Machine-learning estimates, not calculations

Task: estimate the ML-predicted r²SCAN+rVV10 result for I4/mcm Hf2Si(101) on Pbam Ru5Si3(010).
Answer: work of separation per unit area 4.5 J m-2